A fitted model's guesses for materials that may not exist.

Crystal & Space group & System & Functional & Remark & Result \\
\hline
TiTaVO$_{7}$ & P2$_{1}$3 & - & ML-r²SCAN & - & mean lattice thermal conductivity with one isotope of each element at 300 K by the Boltzmann equation in r2SCAN 1.5 W/(m K) \\
Sc$_{5}$Zn$_{2}$Ga$_{2}$Co$_{5}$Ru$_{2}$ & Amm2 & - & ML-r²SCAN & - & energy of formation -0.4 eV per atom \\
monolayer MoSSe (Se side down) on Au(111) & - & - & ML-r2SCAN+rVV10 with HSE06 band edges & this method failed a lab check & electron barrier 0.9 eV \\
C5H9N2O8Sm & C2221 & - & ML-HSE & - & electronic permittivity 2.5 \\
CaAu$_{5}$ on a 6H-SiC(0001) substrate & - & - & ML-r2SCAN with HSE06 band edges & this method failed a lab check & electron barrier 1.3 eV \\
Pd3GaSn2 & Cmcm & - & ML-r²SCAN & - & shear modulus 37 GPa \\
K$_{7}$InHg$_{3}$F$_{19}$ & I$\bar{4}$c2 & - & ML-r²SCAN & - & electronic permittivity 2.8 \\
niobium diboride (10$\bar{1}$1)/lutetium oxide (110) & - & - & ML-r2SCAN+rVV10 & this method failed a lab check & work of separation 1.4 J/m² \\
Ca$_{2}$ZnSbN & P2$_{1}$/m & - & ML-r2SCAN and r2SCAN+rVV10 & - & static permittivity 18 \\
ferric oxide (Fe$_{2}$O$_{3}$) & Pccn & Eu$_\text{Fe}$ defect, at the defect's most favorable μ limit & ML-r2SCAN with HSE06 band edges & further charges may be stable & formation energy with Fermi level in mid gap 2.2 eV \\
BiAlNi2Ti2 & I-42d, tetragonal & vanadium-on-Bi substitution & ML-r2SCAN with HSE06 band edges & further charges may be stable & transition level above valence band (+1/0) 0.2 eV \\
CuAl on H-terminated diamond(001) & - & - & ML-r2SCAN with HSE06 band edges & this method failed a lab check & electron barrier 4.9 eV \\
ML antimonene contacted by hafnium ditelluride & - & - & ML-r2SCAN+rVV10 with HSE06 band edges & this method failed a lab check & electron barrier 1.4 eV \\
amorphous Ca2B2Se5 on monolayer MoS2 & - & - & ML-r2SCAN with hybrid band edges & a learned potential made the glass; this method failed a lab check & electron barrier 2.2 eV \\
BaTaSbO6 & P-31c & (10-12) surface, from the bulk band edges & ML-HSE & - & ionization potential 8.2 eV \\
PZT 50/50 (Pb$_{2}$ZrTiO$_{6}$) & Pm & - & ML-r²SCAN & without LO-TO splitting & top optical phonon 768 cm⁻¹ \\
non-crystalline Ge$_{0.15}$As$_{0.27}$Te$_{0.33}$Se$_{0.25}$ & - & - & ML-r2SCAN+D3 & a learned potential made the glass & estimated gap without tail states 1.2 eV \\
non-crystalline Hf$_{0.55}$La$_{0.45}$O$_{1.78}$ & - & - & ML-r2SCAN+rVV10 & a learned potential made the glass & formation energy -3.8 eV/atom \\
ZnC$_{4}$N$_{2}$H$_{14}$Cl$_{4}$ & Cmcm & (1 3 1) surface, from the bulk band edges & ML-HSE & - & ionization potential 7.6 eV \\
fcc platinum & - & Y in dilute solid solution & ML-r²SCAN & - & heat of solution from its element -3.8 eV \\
SrVO$_{3}$ on an aluminum nitride (000$\bar{1}$) substrate & - & - & ML-r²SCAN & - & interface energy -1.9 J/m² \\
Sr$_{6}$TiO$_{8}$ & Fm$\bar{3}$m & - & ML-r2SCAN+U & - & energy of formation -3.1 eV per atom \\
Y4Te3S2 & C2/m & (010) surface & ML-r²SCAN & - & surface energy 0.5 J/m² \\
PbSnTe$_{2}$ & R$\bar{3}$m & - & ML-r²SCAN & - & electronic permittivity 31 \\
amorphous Mn66Ge21Ta13 oxide & - & - & ML-r2SCAN+rVV10 & a learned potential made the glass & density 4.7 g/cm³ \\
Zr3Ni2RhIn3 & P-62m & - & ML-r²SCAN & - & shear modulus 59 GPa \\
Hg$_{3}$Ta$_{4}$O$_{12}$ & R3 & - & ML-PBEsol+U & - & static permittivity 89 \\
BaAs$_{2}$Sb & P$\bar{1}$ & - & ML-r2SCAN+rVV10 & - & bulk modulus 38 GPa \\
NbZn/amorphous alumina interface & - & - & ML-r²SCAN & a learned potential made the glass & unrelaxed work of separation 1.1 J/m² \\
Ca3ScIrO6 & R-3c & - & ML-r²SCAN & - & mean electron mass 3 electron masses \\
BaAuGa11 & C2/m & - & ML-r²SCAN & - & plasma frequency 5.8 eV \\
a-SiZrHfOx (Si:Zr:Hf = 40:36:24) & - & - & ML-r2SCAN+rVV10 & a learned potential made the glass & formation energy -3.4 eV/atom \\